# Predictions of a model fitted to DFT for materials that may not exist

We ran ML-DFT-r2SCAN on AgMnSe2 (P-3m1) and found that its plasma energy ħω_p is 3.09 eV.

When monoclinic In2Sb2Pt5Au5 (P21) is calculated with ML-DFT-r2SCAN, the plasma energy ħω_p is 3.85 eV.

We ran ML-HSE06 + spin-orbit coupling on the Ga0.5In0.5P/In0.1875Ga0.8125As0.875Sb0.125 heterojunction on GaAs(001) (remark: this method failed a lab check) and found that its valence-band offset (first layer minus the second layer) is -0.76 eV.

We ran ML-DFT-r2SCAN on La4RuZn3 (I4/mmm) and found that its resistivity ρ at 300 K is 85 μΩ·cm.

When cubic Rh13Ni4Ti9 (Pm-3m) is calculated with ML-DFT-r2SCAN, the plasma energy ħω_p is 2.47 eV.

When trigonal Ga2Ge4O9 (P-3) is calculated with ML-DFT-HSE06, the electronic dielectric constant is 3.54.

We ran ML-DFT-r2SCAN on amorphous Ga0.83P0.1Y0.07 (remark: a learned potential made the glass; the modulus is about 15% above a fully relaxed glass's) and found that its modulus of elasticity is 74 GPa.

When cubic ordered In0.75Al0.25P (F-43m) is calculated with ML-DFT-r2SCAN, the conduction-band effective mass is 0.138 m_e.